Surrogate-model predictions

P63/mmc TiSe(10-10) on R-3m As(0001) / ML-r2SCAN+rVV10 / work of separation: 0.33 J/m²
NbAu2(11-20) (P6/mmm) on Si3N4(10-10) (P31c) / ML-r2SCAN+rVV10 (remark: this method failed a lab check: work of separation) / work of separation: 2.5 J/m²
P-62m Pt2Ge(10-10) on I222 Ag2BaSnS4(001) / ML-r2SCAN+rVV10 (remark: this method failed a lab check: work of separation) / work of separation: 1.18 J/m²
NdZn(110) (Pm-3m) on TaN(10-11) (P-62m) / ML-r2SCAN+rVV10 / work of separation: 2.7 J/m²
TaC(100) (Fm-3m) on PbS(111) (Fm-3m) / ML-r2SCAN+rVV10 (remark: this method failed a lab check: work of separation) / work of separation: 0.58 J/m²
Pt3Si(11-1) (C2/m) on PtCoO2(01-12) (R-3m) / ML-r2SCAN+rVV10 / work of separation: 2.23 J/m²
Fm-3m NbN(100) on I-4 ZnAl2Te4(100) / ML-r2SCAN+rVV10 (remark: this method failed a lab check: work of separation) / work of separation: 0.6 J/m²
Ba2PdF6(100) (Cmce) on NaI(100) (Fm-3m) / ML-r2SCAN+rVV10 / work of separation: 0.65 J/m²
TiSb2(112) (I4/mcm) on ZnF2(101) (P42/mnm) / ML-r2SCAN+rVV10 (remark: this method failed a lab check: work of separation) / work of separation: 1.17 J/m²
BaPd(010) (Cmcm) on Ag2MoO4(110) (Fd-3m) / ML-r2SCAN+rVV10 (remark: this method failed a lab check: work of separation) / work of separation: 1.95 J/m²
Y3Ge4(001) (Cmcm) on LaCuO2(11-20) (R-3m) / ML-r2SCAN+rVV10 (remark: this method failed a lab check: work of separation) / work of separation: 1.26 J/m²
P-3m1 CaMg2Bi2(0001) on F-43m CdS(110) / ML-r2SCAN+rVV10 / work of separation: 0.87 J/m²
Re(0001) (P63/mmc) on CuCl(111)A (F-43m) / ML-r2SCAN+rVV10 (remark: this method failed a lab check: work of separation) / work of separation: 2 J/m²
HfC(100) (Fm-3m) on ScAl3(100) (Pm-3m) / ML-r2SCAN+rVV10 / work of separation: 2.33 J/m²
Im-3m Ta(110) on P63/mmc Nb2AlC(0001) / ML-r2SCAN+rVV10 / work of separation: 5.48 J/m²
Cu2GeTe3(010) (Imm2) on RuAl(100) (Pm-3m) / ML-r2SCAN+rVV10 / work of separation: 2.97 J/m²